Estimates for ideal, clean interfaces

surrogate r2SCAN+rVV10 gives zirconium monosulfide (001) on top of copper dialuminide (110) a work of separation of 0.73 J/m².
surrogate r2SCAN+rVV10 gives ditantalum silicide (211) on top of Hf₃Si₂(100) a work of separation of 3.81 J/m².
surrogate r2SCAN+rVV10 gives thorium monophosphide (100) on top of scandium trialuminide (100) a work of separation of 2.02 J/m².
surrogate r2SCAN+rVV10 gives P21/m Pt6Si5(001) on R-3 Mo3Te4(10-11) a work of separation of 1.27 J/m².
surrogate r2SCAN+rVV10 predicts that LuPd(100) on top of ditungsten carbide (010) has a work of separation of 4.6 J/m².
surrogate r2SCAN+rVV10 gives tantalum diantimonide (001) on top of zirconium monotelluride (112̄0) a work of separation of 2.08 J/m².
surrogate r2SCAN+rVV10 gives C2/m Nb2Se(001) on P21/m TiS3(101) (remark: this method failed a lab check: work of separation) a work of separation of 0.72 J/m².
surrogate r2SCAN+rVV10 gives platinum(110) on top of copper zinc silicon sulfide (010) (remark: this method failed a lab check: work of separation) a work of separation of 1.72 J/m².